Q: What does ML-r2SCAN give for tetragonal yttrium gallium oxide YGaO3 (I4/mcm)?
A: The predicted derivative of the band gap with respect to ln V is -7.90 eV.

Q: What does ML-r2SCAN give for monoclinic sodium tin fluoride NaSnF5 (C2/c)?
A: The predicted derivative of the band gap with respect to ln V is -1.91 eV.

Q: What does ML-r2SCAN give for cubic Zn3BN3 (P213)?
A: The predicted derivative of the band gap with respect to ln V is -2.67 eV.

Task: estimate the ML-r²SCAN+U result for cubic TmHO (F-43m) (remark: 4f levels left out).
Answer: predicted derivative of the band gap with respect to ln V -1.10 eV

Task: estimate the ML-r2SCAN result for orthorhombic CaAl2HfO3N2 (P212121).
Answer: predicted derivative of the band gap with respect to ln V -1.76 eV

Task: estimate the ML-r2SCAN result for Cd2ZnSnF8 (P2/m).
Answer: predicted derivative of the band gap with respect to ln V 0.75 eV

Q: What does ML-r²SCAN+rVV10 give for C2H4LiN5O5 (Cc)?
A: The predicted derivative of the band gap with respect to ln V is 0.82 eV.

Task: estimate the ML-r2SCAN result for triclinic ordered SrAl0.25Ga1.75SiS6 (P1).
Answer: predicted derivative of the band gap with respect to ln V 0.31 eV